Machine-learning estimates, not calculations

| formula | theory | remark | work of separation [J/m²] |
|---|---|---|---|
| Fm-3m Co2MnSi(111) on I4/mcm Hf2Ge(112) | ML-r2SCAN+rVV10 | - | 4.11 |
| wurtz-stannite Cu2MgSiS4 (010) on a tetragonal SrS2 (100) substrate | ML-r2SCAN+rVV10 | - | 0.9 |
| perovskite CaSnO3 (001) on a trigonal Ho2O2Se (01-11) substrate | ML-r2SCAN+rVV10 | - | 1.13 |
| InSe (0001) [P63/mmc] on a tetragonal BaS3 (100) substrate | ML-r2SCAN+rVV10 | - | 0.32 |
| P6/mmm SrPd5(10-10) on R-3m AgScO2(0001) | ML-r2SCAN+rVV10 | this method failed a lab check: work of separation | 2.24 |
| SnSe (010) [Cmcm] on a tetragonal LaOBr (001) substrate | ML-r2SCAN+rVV10 | - | 0.32 |
| fcc Pd (100) on a tetragonal Cu2CdGeSe4 (001) substrate | ML-r2SCAN+rVV10 | this method failed a lab check: work of separation | 1.74 |
| cubic LaSn3 (110) on an antifluorite Rh2P (110) substrate | ML-r2SCAN+rVV10 | - | 2.44 |
| Al(001) on CoSi(001) (FeSi structure) | ML-r2SCAN+rVV10 | this method has passed no lab check, and failed one on pairs that react | 2.84 |
| hexagonal Re (0001) on a cubic C (110) substrate | ML-r2SCAN+rVV10 | this method failed a lab check: work of separation | 5.19 |
| tetragonal FePt (001) on a monoclinic TiS3 (10-1) substrate | ML-r2SCAN+rVV10 | this method failed a lab check: work of separation | 3.39 |
| I4/mcm Ir3Si(101) on Cmce CoGe2(110) | ML-r2SCAN+rVV10 | - | 3.87 |
| fcc Pd (111) on an orthorhombic Pd3B (110) substrate | ML-r2SCAN+rVV10 | - | 3.67 |
| cubic MgAg (100) on an α-Al (111) substrate | ML-r2SCAN+rVV10 | - | 2.02 |
| P63/mmc YSF(0001) on F-43m BAs(111)B | ML-r2SCAN+rVV10 | - | 0.43 |
| Fm-3m Rh(111) on Pnma TlAgTe(001) | ML-r2SCAN+rVV10 | this method failed a lab check: work of separation | 2.08 |